ML estimates.

We ran ML-DFT-r2SCAN on ScMn2Al4 (space group R-3m) and found that its formation energy from the elements is -0.3 eV per atom.
When BaMo2W2S21 (space group P2_13) is calculated with ML-r2SCAN+rVV10, the formation energy from the elements is -0.6 eV per atom.
We ran ML-DFT-r2SCAN on CAsOF7 (space group P-1) and found that its formation energy from the elements is -2.0 eV per atom.
We ran ML-r2SCAN+D4 on Ti2CoGe2 (space group R-3m) and found that its formation energy from the elements is -0.5 eV per atom.
When Nd3GaS6 (space group Cmc21) is calculated with ML-HSEsol, the formation energy from the elements is -2.0 eV per atom.
When MnGaTaO6 (space group P4_2nm) is calculated with ML-r2SCAN+U, the formation energy from the elements is -2.4 eV per atom.
We ran ML-DFT-r2SCAN on In3GaCu3 (space group R-3m) and found that its formation energy from the elements is 0.0 eV per atom.
When Gd24InGa7O48 (space group Cm) is calculated with ML-DFT-r2SCAN, the formation energy from the elements is -3.3 eV per atom.
When Cu3Co(PO4)4 (space group Pm) is calculated with ML-DFT-r2SCAN, the formation energy from the elements is -1.7 eV per atom.
When Y2MnBPd (space group Cm) is calculated with ML-r2SCAN+rVV10, the formation energy from the elements is -0.4 eV per atom.
When LiLuScAlF10 (space group Cm) is calculated with ML-DFT-r2SCAN, the formation energy from the elements is -3.9 eV per atom.
When CaSn3Se4 (space group Cmmm) is calculated with ML-DFT-r2SCAN, the formation energy from the elements is -0.9 eV per atom.